| Formula | Functional | Remark | Valence offset (film less substrate) [eV] |
|---|---|---|---|
| zircon-type CaCrO4(100)/tetragonal CdSnAs2(110) heterojunction | ML-r2SCAN+rVV10 with HSE06 band edges | - | -3.39 |
| rhombohedral KTbS2(10-11)/hexagonal MoSe2(0001) heterojunction | ML-r2SCAN+rVV10 with HSE06 band edges | 4f levels left out | -0.32 |
| cubic AlP(110)/orthorhombic Cs2P3(100) heterojunction | ML-r2SCAN+rVV10 with HSE06 band edges | - | -1.53 |
| cubic SrZrO3(100)/cubic BaTe(100) heterojunction | ML-r2SCAN+rVV10 with HSE06 band edges | - | -2.30 |
| I4/mcm RbN3(001) on P31c Si3N4(10-10) | ML-r2SCAN+rVV10 with HSE06 band edges | - | -0.32 |
| tetragonal Ga2AsP(112) [zincblende (110)]/monoclinic Gd3BiO3(20-1) heterojunction | ML-r2SCAN+rVV10 with HSE06 band edges | 4f levels left out | -1.32 |
| tetragonal Ba2ZrO4(110)/tetragonal CuInS2(101) heterojunction | ML-r2SCAN+rVV10 with HSE06 band edges | - | -1.80 |
| cubic InSb(110)/cubic GaSb(110) heterojunction | ML-r2SCAN+rVV10 with HSE06 band edges | - | -0.15 |
| rhombohedral BaTiO3(11-20)/cubic CaF2(111) heterojunction | ML-r2SCAN+rVV10 with HSE06 band edges | - | 2.78 |
| sillenite Bi12SiO20(110)/hexagonal WSe2(0001) heterojunction | ML-r2SCAN+rVV10 with HSE06 band edges | - | -1.05 |
| cubic BaTe(100)/cubic ZrOS(110) heterojunction | ML-r2SCAN+rVV10 with HSE06 band edges | - | 1.60 |
| half-Heusler NbFeSb(110)/cubic PbS(100) heterojunction | ML-r2SCAN+rVV10 with HSE06 band edges | - | 0.10 |
| cubic KZnF3(100)/orthorhombic Sb2Se3(100) heterojunction | ML-r2SCAN+rVV10 with HSE06 band edges | - | -2.33 |
| orthorhombic perovskite NaMgF3(001)/rhombohedral Ga7Te10(01-12) heterojunction | ML-r2SCAN+rVV10 with HSE06 band edges | - | -5.60 |
| chalcopyrite MgGeAs2(001)/zinc-blende ZnTe(110) heterojunction | ML-r2SCAN+rVV10 with HSE06 band edges | - | 0.10 |
| P-4m2 AlGaAs2(100) [zincblende (110)] on P-3m1 Ho2O2Se(01-11) | ML-r2SCAN+rVV10 with HSE06 band edges | 4f levels left out | 0.99 |
| orthorhombic Ca3VN3(100)/cubic AlAs(110) heterojunction | ML-r2SCAN+rVV10 with HSE06 band edges | - | 0.64 |
| P63mc PbI2(0001) [4H polytype] on Fd-3m Si(110), fit 2 | ML-r2SCAN+rVV10 with HSE06 band edges | - | -1.31 |
| cubic BaF2(110)/cubic LaP(100) heterojunction | ML-r2SCAN+rVV10 with HSE06 band edges | - | -6.21 |
| chalcopyrite CaGeN2(001)/tetragonal MgSiAs2(001) heterojunction, lattice match 2 | ML-r2SCAN+rVV10 with HSE06 band edges | - | -1.14 |
| cubic CaSe(100)/rhombohedral Al2O3(0001) heterojunction | ML-r2SCAN+rVV10 with HSE06 band edges | - | 2.93 |
| cubic InP(111)B/monoclinic Bi2O3(10-1) heterojunction | ML-r2SCAN+rVV10 with HSE06 band edges | - | 1.11 |
| cubic PbSe(111)/orthorhombic RuSb2(010) heterojunction | ML-r2SCAN+rVV10 with HSE06 band edges | - | 0.51 |
| P-3m1 MgCl2(0001) on Fm-3m AgBr(100) | ML-r2SCAN+rVV10 with HSE06 band edges | - | -3.23 |
| trigonal MgBr2(0001)/orthorhombic Si2CN4(100) heterojunction | ML-r2SCAN+rVV10 with HSE06 band edges | - | -0.57 |
| tetragonal BaTiO3(100)/orthorhombic PbZrO3(100) heterojunction, lattice match 3 | ML-r2SCAN+rVV10 with HSE06 band edges | - | -1.19 |
| F-43m ZnS(110) on P-3m1 BaMg2Bi2(0001) | ML-r2SCAN+rVV10 with HSE06 band edges | - | -2.17 |
| Imma Ca3GeO(001) on P-4m2 InGaP2(112) [zincblende (110)] | ML-r2SCAN+rVV10 with HSE06 band edges | - | 1.09 |
| cubic CaF2(111)/orthorhombic InGaN2(010) [wurtzite (10-10)] heterojunction | ML-r2SCAN+rVV10 with HSE06 band edges | - | -4.48 |
| cubic LiCl(100)/cubic SrTiO3(110) heterojunction | ML-r2SCAN+rVV10 with HSE06 band edges | - | -0.49 |
| R-3m SmSI(0001) on Pnma Sr3SiO(100) | ML-r2SCAN+rVV10 with HSE06 band edges | 4f levels left out | -2.70 |
| P-4m2 AlInAs2(100) [zincblende (110)] on P63/mmc WSe2(0001) | ML-r2SCAN+rVV10 with HSE06 band edges | - | -0.14 |